These notes report only estimates from a machine-learned model of what the named methods would give, not calculations or measurements. Some random noise has been added.

If you need the relaxed adhesion energy (work per area to split the interface, minimized over which surface keeps the impurity) for a layer of Ru(0001) on a substrate of HfO2(-111) (baddeleyite structure) with 4.6 Ti atoms per square nanometre sandwiched between them (remark: this method failed a lab check: a work of adhesion's change between two substrates), ML-estimated r2SCAN+rVV10 gives 2.05 J/m2.
Checked the ML-estimated r2SCAN+rVV10 separation energy per unit area (after relaxation, impurity kept on the side that minimizes the energy) for Sb(0001) on tugarinovite-type MoO2(010) with F at an areal density of 4.7 nm^-2 trapped beneath the film (remark: this method has passed no lab check, and failed one on pairs that react) and got 0.5 J/m2.
Q: What is the ML-estimated r2SCAN+rVV10 relaxed interfacial work of separation for the W(110)/FeSi-type RhSi(001) interface after the addition of Ti at 0.25 monolayer coverage (remark: this method has passed no lab check, and failed one on pairs that react)? A: 4.0 J/m2.
Based on ML-estimated HSE06, the pair binding energy (neutral charge states, negative if unbound) for a single C interstitial as a nearest neighbour of one Y atom in place of a host Si atom in SiGe, ordered as zinc blende (the real alloy is random) is estimated at 1.7 eV.
Using ML-estimated r2SCAN+rVV10, we find that the relaxed film-substrate work of separation for an interface holding an amount of F equivalent to 0.38 ML between Ag(111) and MoB(112) (α-MoB structure) (remark: this method has passed no lab check, and failed one on pairs that react) is 1.4 J/m2.
